Machine-learning estimates, not calculations

Compound	Theory	Remark	Result
rock salt-structured BaO(110)–Ba(110) interface	ML-estimated r2SCAN+rVV10	this method failed a lab check: a work of adhesion's change between two substrates	interfacial cleavage energy 0.9 J/m²
TiRu(100) [Pm3̄m] grown on BaO(100) [Fm3̄m]	ML-estimated r2SCAN+rVV10	this method failed a lab check: work of separation	work of separation (WoS) 1.4 J/m²
R-3m PdCoO2(01-15) on P-4m2 AlInP2(100) [zincblende (110)]	ML-estimated r2SCAN+rVV10	this method failed a lab check: work of separation	work of separation (WoS) 1.9 J/m²
Si-ended caesium chloride-structured RuSi(111)–CuPd(110) interface	ML-estimated r2SCAN+rVV10	this method has passed no lab check, and failed one on pairs that react	interfacial cleavage energy 3.7 J/m²
NbB(010) [Cmcm] grown on KF(100) [Fm3̄m]	ML-estimated r2SCAN+rVV10	this method failed a lab check: work of separation	work of separation (WoS) 0.3 J/m²
NiSb(101̄0) [P6₃/mmc] grown on Au₂O₃(010) [Fdd2]	ML-estimated r2SCAN+rVV10	this method failed a lab check: work of separation	work of separation (WoS) 2.5 J/m²
C(0001) [P6₃/mmc] grown on LuN(100) [Fm3̄m]	ML-estimated r2SCAN+rVV10	this method failed a lab check: work of separation	work of separation (WoS) 0.5 J/m²
Zr₉S₂(001) [I4₁/amd] grown on InBi(001) [P4/nmm]	ML-estimated r2SCAN+rVV10	-	work of separation (WoS) 2.5 J/m²
Im-3m Ta(100) on Pnma SrIn2O4(100)	ML-estimated r2SCAN+rVV10	this method failed a lab check: work of separation	work of separation (WoS) 3.6 J/m²
Ta-ended TaN(0001) (tungsten carbide type)–Ce(111) interface	ML-estimated r2SCAN+rVV10	this method has passed no lab check, and failed one on pairs that react	interfacial cleavage energy 3.6 J/m²
WB(001) [I4₁/amd] grown on GeTe(112̄0) [R3m]	ML-estimated r2SCAN+rVV10	this method failed a lab check: work of separation	work of separation (WoS) 1.5 J/m²
LiZn(111) [Fd3̄m] grown on TaIr₃(100) [Pm3̄m]	ML-estimated r2SCAN+rVV10	-	work of separation (WoS) 3.8 J/m²
CuMnAs(001) [P4/nmm] grown on BaMoO₃(100) [Pm3̄m]	ML-estimated r2SCAN+rVV10	-	work of separation (WoS) 1.9 J/m²
ScPt₃(110) [Pm3̄m] grown on Ru₂B₃(101̄1) [P6₃/mmc]	ML-estimated r2SCAN+rVV10	-	work of separation (WoS) 4.2 J/m²
ScPO₄(110) [I4₁/amd] grown on MgO(100) [Fm3̄m]	ML-estimated r2SCAN+rVV10	-	work of separation (WoS) 0.8 J/m²
ZrGe(010) [Pnma] grown on Rb₂TeCl₆(100) [Fm3̄m]	ML-estimated r2SCAN+rVV10	this method failed a lab check: work of separation	work of separation (WoS) 0.8 J/m²
ScAl₃(110) [Pm3̄m] grown on Be(0001) [P6₃/mmc]	ML-estimated r2SCAN+rVV10	-	work of separation (WoS) 2.4 J/m²
NbRu(110) [P4/mmm] grown on CaGeN₂(001) [I4̄2d]	ML-estimated r2SCAN+rVV10	this method failed a lab check: work of separation	work of separation (WoS) 3.3 J/m²
La(111) on AlF3(10−10) (rhombohedral trifluoride structure)	ML-estimated r2SCAN+rVV10	this method failed a lab check: a work of adhesion's change between two substrates	interfacial cleavage energy 1.4 J/m²
CaCl₂(100) [Pnnm] grown on Ba₂SnO₄(001) [I4/mmm]	ML-estimated r2SCAN+rVV10	-	work of separation (WoS) 0.2 J/m²
MoP(101̄0) [P6̄m2] grown on Ir(111) [Fm3̄m]	ML-estimated r2SCAN+rVV10	-	work of separation (WoS) 4.2 J/m²
R-3m RbLaSe2(11-20) on R-3 Y6WO12(10-11)	ML-estimated r2SCAN+rVV10	-	work of separation (WoS) 1.2 J/m²
Fm-3m Pt(111) on Cmcm CaPtO3(110)	ML-estimated r2SCAN+rVV10	this method failed a lab check: work of separation	work of separation (WoS) 2.5 J/m²
P4/mmm BaNb4O6(100) on Fm-3m Co2FeAl(100)	ML-estimated r2SCAN+rVV10	-	work of separation (WoS) 4.5 J/m²